Learned estimates of DFT results for known or invented materials (not first-principles results):

ML-r²SCAN with HSE06 band edges run on Zn2SiO4 (Pnma), As on O's site (remark: further charges may be stable) finished: transition level above valence band (0/-1) = 3.6 eV